Estimates, from a fitted model

Columns: ML-estimated compression modulus [GPa]; ML-estimated linear thermal expansion coefficient [10⁻⁶/K]; ML-estimated indentation hardness [gigapascals]; ML-estimated highest zone-center phonon frequency [cm⁻¹]
Sr2In2S5 = 51 11.6 2.51 371
Cs3RbNi3Pb2Br14 = 13.6 30.9 0.87 223
TeBrO = 22.6 25.3 1.70 641
RbSbF4 = 16.7 31.9 1.01 538
V2Zn6S6O21 = 52 11.3 4.04 1097
La1.25Y3.75Ti5O17.05 = 187 10.2 10.4 802
Ge0.95Sn0.05C1.017Co0.015 = 177 3.6 21.7 819
TiZrSi2Te8 = 26.6 14.2 2.12 419